U₂Nb₃Ge₄ (Pnma) by ML-r2SCAN → energy of formation -0.5 eV/atom